Surrogate-model predictions (not calculations):

palladium silicide (Pd2Si3) (Pnma, no. 62) was studied in ML-r²SCAN, where its width of hyperbolic range equals 0.00 eV.

Hf12Mg4Zr4FeB3 (P4/mmm, no. 123) was studied in ML-r²SCAN, where its width of hyperbolic range equals 0.00 eV.

In3Cu7Ir7Pd3 (P3m1) was studied in ML-r²SCAN, where its width of hyperbolic range equals 0.00 eV.

Within ML-r2SCAN+rVV10, Mo(S2)F5 (Immm, no. 71) is found to have a width of hyperbolic range of 1.35 eV.

Within ML-r²SCAN, RbNi2 intermetallic (P6_3/mmc, no. 194) is found to have a width of hyperbolic range of 0.13 eV.

Within ML-r2SCAN+rVV10, Sr3BaCe3Bi8 intermetallic (R-3m, no. 166) is found to have a width of hyperbolic range of 0.00 eV.

DyPtMn intermetallic (P-62m, no. 189) was studied in ML-r²SCAN, where its width of hyperbolic range equals 0.00 eV.

Mn4Ir3Pd intermetallic (Pmma, no. 51) was studied in ML-r²SCAN, where its width of hyperbolic range equals 0.00 eV.

Within ML-r²SCAN, Ca2Ni2Zn15 (R-3m) is found to have a width of hyperbolic range of 0.00 eV.

BaCa2Mn3Fe6B6 (C2/m) was studied in ML-r²SCAN, where its width of hyperbolic range equals 0.00 eV.

Nb6CS2 (P-62m, no. 189) was studied in ML-r²SCAN, where its width of hyperbolic range equals 0.00 eV.

ZrRhPtMg (I-4m2) was studied in ML-r²SCAN, where its width of hyperbolic range equals 0.02 eV.

Within ML-r²SCAN, BaSrZn intermetallic (Pmmm, no. 47) is found to have a width of hyperbolic range of 0.00 eV.

Within ML-r²SCAN, Zr2Sc2CBi2 (I4/mmm) is found to have a width of hyperbolic range of 0.00 eV.

strontium calcium nickel phosphide (SrCaNi2P2) (P6_3/mmc, no. 194) was studied in ML-r²SCAN, where its width of hyperbolic range equals 0.60 eV.

Within ML-r²SCAN, In7GeIr8 (Pmm2, no. 25) is found to have a width of hyperbolic range of 0.00 eV.

titanium carbide (TiC) (P-6m2, no. 187) was studied in ML-r²SCAN, where its width of hyperbolic range equals 0.00 eV.

Within ML-r2SCAN+rVV10, magnesium palladium antimonide (Mg5Pd5Sb) (Pmm2, no. 25) is found to have a width of hyperbolic range of 0.00 eV.

Within ML-r²SCAN, La2Ag2Mg3 intermetallic (P4/nmm, no. 129) is found to have a width of hyperbolic range of 0.00 eV.

Within ML-r²SCAN, Sc2PtC (P63/mmc) is found to have a width of hyperbolic range of 0.00 eV.

scandium zirconium nitride (ScZr4N4) (I4/m, no. 87) was studied in ML-r²SCAN, where its width of hyperbolic range equals 0.00 eV.

Within ML-r²SCAN, TiB (I41/amd) is found to have a width of hyperbolic range of 0.00 eV.

rhodium telluride (RhTe2) (P2_12_12_1, no. 19) was studied in ML-r2SCAN+rVV10, where its width of hyperbolic range equals 0.00 eV.

Sc2Cr2C3 (C2/m) was studied in ML-r²SCAN, where its width of hyperbolic range equals 0.00 eV.